These calculated values have been blurred a little, so none is exact

Formula; Space group; Case; Functional; Result
o-HfO2; Pca21; defect pair of N substituting for O and interstitial H (N_O–H_i); approximate HSE06; transition level ε(2-/0) measured from the VBM 4.76 eV
4H-SiC; P63mc; defect pair of Ga substituting for Si and Mg substituting for Si (Ga_Si–Mg_Si); approximate HSE06; binding energy of the complex for (Ga_Si-Mg_Si)^0 from Ga_Si^- + Mg_Si^+ (positive means attraction) -0.05 eV